# Approximate values from a learned model (not simulated directly)

Within ML-r²SCAN+D3, non-crystalline As11S69Se20 (remark: a learned potential made the glass) is found to have a formation energy per atom of 0.04 eV atom⁻¹.